Rough figures, taken from calculations and perturbed at random

rocksalt zirconium(III) nitride, vacancy-assisted diffusion of substitutional F on N sites by approximate r²SCAN => migration energy (E$_m$) for three-dimensional transport 2.66 eV
orthorhombic disilicon dinitride oxide, vacancy-assisted diffusion of substitutional C on N sites, neutral by approximate r²SCAN => migration energy barrier along the [0 0 1] direction 5.75 eV
rhombohedral yttrium oxide fluoride, Ca hopping between interstitial positions, +2 charge state by approximate r²SCAN (remark: In r2SCAN the search met a form with two or more host atoms on other elements' sites, 2.2 eV under the path's top) => migration energy (E$_m$) for three-dimensional transport 3.82 eV
monoclinic zirconium(IV) oxide, Zr-site La paired with Zr-site Ga (La$_{Zr}$–Ga$_{Zr}$) by approximate HSE (remark: the host may rearrange around Ga_Zr–La_Zr(0)) => (0/2-) charge transition level above the VBM 1.44 eV
h-BN [P63/mmc], B on N's site next to a vacancy of N by approximate HSE (remark: B_N–v_N(-1) has rearranged away from the named sites) => (0/-) charge transition level above the VBM 3.67 eV
α-aluminum(III) oxide, Al-site Si paired with Al-site La (Si$_{Al}$–La$_{Al}$) by approximate HSE => (+/-) charge transition level above the VBM 7.04 eV
Pt [Fm-3m], Ru migration by the vacancy mechanism, fcc, on Pt's site, paired with a vacancy of Pt by approximate r²SCAN (remark: The final single points moved r2SCAN's barrier by -0.27 eV, so it depends on the k-points, or on which electronic state a run finds) => migration energy (E$_m$) for three-dimensional transport 1.96 eV
cubic diamond (carbon), H at an interstitial site paired with substitutional As (H$_{i}$–As$_{C}$) by approximate HSE => (+/0) charge transition level below the CBM 3.12 eV